Properties predicted by machine learning for real and hypothetical materials:

Calculations on PtTe₂(0001)/ZnP₂(001) with ML-r2SCAN+rVV10 with HSE06 band edges (remark: this method failed a lab check) yield an electron barrier of 1.26 eV.

With ML-r2SCAN+rVV10 with HSE06 band edges, we obtain for MoP(10-10)/cubic ZnS(111)A, coincidence cell 2 (remark: this method failed a lab check) an electron barrier of 1.75 eV.